Surrogate-model predictions for known or invented materials

compound, theory, remark, predicted Tauc bandgap E_g [eV]
non-crystalline As0.14Sb0.41Te0.45, ML-r2SCAN with HSE06's shift, a learned potential made the glass; this method failed a lab check, 0.5
non-crystalline Zn0.65K0.35O0.825, ML-r2SCAN with HSE06's shift, a learned potential made the glass; this method failed a lab check, 2.4